ML-r2SCAN predicts that SrScZr₂N₄ (201) [C2/m] has an electron work function of 1.97 eV.
ML-r2SCAN predicts that Zn₂Co₄Ni₁₉Te₉ (100) [I4̄m2] has an electron work function of 4.44 eV.
ML-r2SCAN+rVV10 gives In₃P₂ (0001) [R3̄m] an electron work function of 4.19 eV.
ML-r2SCAN predicts that the (112) surface of Y2Sc4Cu3Pd [I4/mmm] has an electron work function of 3.22 eV.
ML-PBEsol gives CaSi₂Sb (001) [P2₁] an electron work function of 3.89 eV.
ML-r2SCAN predicts that Rb₂Pt₅Ge₃ (201) [C2/m] has an electron work function of 3.17 eV.
ML-r2SCAN predicts that Zr₆C₂N (001) [C2/m] has an electron work function of 4.13 eV.
ML-r2SCAN+rVV10 predicts that La₂PbP (001) [Cmcm] has an electron work function of 3.15 eV.
ML-r2SCAN predicts that the (121) surface of Sc2Au3P4 [P42/m] has an electron work function of 4.76 eV.
ML-r2SCAN predicts that Ti₃CdAlB₃ (101̄2) [P3̄m1] has an electron work function of 3.94 eV.
ML-r2SCAN gives Sc₆GaGe₂ (013) [Immm] an electron work function of 3.63 eV.
ML-PBEsol gives LaPdPt₂ (011̄5) [R3̄m] an electron work function of 3.82 eV.